# Predictions of a model fitted to DFT for known or invented materials (not simulated directly)

[ML-r2SCAN] amorphous 53.2Ta₂O₅–27Na₂O–19.8SiO₂ (mol%) (remark: a learned potential made the glass): zero-frequency dielectric constant = 13.6
[ML-r2SCAN] a-Sc₂O₃ (remark: a learned potential made the glass): zero-frequency dielectric constant = 20.2
[ML-r2SCAN] a-La₂₇Se₅₈S₁₅ (remark: a learned potential made the glass): zero-frequency dielectric constant = 21.8
[ML-r2SCAN] amorphous 85.7HfO₂–10.9Al₂O₃–3.4Ta₂O₅ (mol%) (remark: a learned potential made the glass): zero-frequency dielectric constant = 17.5
[ML-r2SCAN] amorphous 45.6K₂O–29.8In₂O₃–24.6SiO₂ (mol%) (remark: a learned potential made the glass): zero-frequency dielectric constant = 10.0
[ML-r2SCAN] amorphous Hf26Te34Se40 (remark: a learned potential made the glass): zero-frequency dielectric constant = 20.3
[ML-r2SCAN] amorphous 29.3Al₂O₃–57.1SnO₂–13.6Ta₂O₅ (mol%) (remark: a learned potential made the glass): zero-frequency dielectric constant = 13.0
[ML-r2SCAN] amorphous Ga72Co24Ba4 oxide (remark: a learned potential made the glass): zero-frequency dielectric constant = 11.6
[ML-r2SCAN] a-Ti₅₅Ge₁₃Te₃₂ (remark: a learned potential made the glass): zero-frequency dielectric constant = 18.7
[ML-r2SCAN] amorphous Al95Bi5 oxide (remark: a learned potential made the glass): zero-frequency dielectric constant = 9.3
[ML-r2SCAN] amorphous 53.6SiO₂–19K₂O–27.4WO₃ (mol%) (remark: a learned potential made the glass): zero-frequency dielectric constant = 6.34
[ML-r2SCAN] a-Si₀.₅₈B₀.₄₂O₁.₀₂₉N₀.₅₀₇ (remark: a learned potential made the glass): zero-frequency dielectric constant = 4.58
[ML-r2SCAN] amorphous 67.7TiO₂–18.5BaO–11.3SiO₂–2.6Bi₂O₃ (mol%) (remark: a learned potential made the glass): zero-frequency dielectric constant = 20.9
[ML-r2SCAN] amorphous 73.9ZnO–17.4SiO₂–8.7In₂O₃ (mol%) (remark: a learned potential made the glass): zero-frequency dielectric constant = 11.6
[ML-r2SCAN] a-Si₆₆N₂₃H₁₁ (ρ = 2.447 g/cm³) (remark: a learned potential made the glass): zero-frequency dielectric constant = 13.8
[ML-r2SCAN] a-Mg₀.₄₈Ca₀.₃₂B₀.₁₅Ba₀.₀₅O₀.₄₇₂N₀.₄₀₂ (remark: a learned potential made the glass): zero-frequency dielectric constant = 12.7
[ML-r2SCAN] amorphous Ni85Lu15 oxide (remark: a learned potential made the glass): zero-frequency dielectric constant = 13.2
[ML-r2SCAN] amorphous Si85Y9Cu6 oxide (remark: a learned potential made the glass): zero-frequency dielectric constant = 4.92
[ML-r2SCAN] a-Al₅₈N₄₂ (ρ = 2.305 g/cm³) (remark: a learned potential made the glass): zero-frequency dielectric constant = 9.0
[ML-r2SCAN] a-Al₀.₅₁Si₀.₄B₀.₀₉O₀.₇₆₃N₀.₆₂₄ (remark: a learned potential made the glass): zero-frequency dielectric constant = 8.0
[ML-r2SCAN] a-Hf₀.₄₉La₀.₂₆Sc₀.₂₅O₀.₆₉₈N₀.₆₉₈ (remark: a learned potential made the glass): zero-frequency dielectric constant = 24.7
[ML-r2SCAN] amorphous 35ZrO₂–34SiO₂–31TiO₂ (mol%) (remark: a learned potential made the glass): zero-frequency dielectric constant = 14.3
[ML-r2SCAN] amorphous Al77Fe15Si8 oxynitride with 17% N (remark: a learned potential made the glass): zero-frequency dielectric constant = 9.4
[ML-r2SCAN] amorphous 69.3MgO–30.7Al₂O₃ (mol%) (remark: a learned potential made the glass): zero-frequency dielectric constant = 9.2